Estimated by a model fitted to DFT

hexagonal Pt₂Si₃(0001) grown on cubic ZrC(100) by ML-predicted r²SCAN+rVV10 → interface separation energy 2.93 J/m2
Cmcm Hf3AlN(001) on Pm-3m SrZrO3(110) by ML-predicted r²SCAN+rVV10 (remark: this method failed a lab check: work of separation) → interface separation energy 2.04 J/m2